Estimated by a model fitted to DFT

| Crystal | Theory | Remark | Work of separation [J m⁻²] |
|---|---|---|---|
| rhombohedral GaF3(01-12) with an orthorhombic BiF3(010) overlayer | ML-estimated r2SCAN+rVV10 | - | 0.7 |
| cubic GaP(111)B with a trigonal SiTe2(10-10) overlayer | ML-estimated r2SCAN+rVV10 | this method failed a lab check: work of separation | 1 |
| rhombohedral B6As(01-12) with an orthorhombic CaBr2(110) overlayer | ML-estimated r2SCAN+rVV10 | - | 0.7 |
| cubic NdCd(100) with a cubic Fe4N(110) overlayer | ML-estimated r2SCAN+rVV10 | - | 3.4 |